Output of a DFT surrogate (not first-principles results).

With ML-r2SCAN meta-GGA, we obtain for a solid solution of manganese in rhodium at a temperature of 700 K a free energy of solute segregation to grain boundaries of -0.13 eV. With ML-r2SCAN meta-GGA, we obtain for the (001) surface of Cs2S2O5 (space group P21/m) an ionisation energy of 4.97 eV.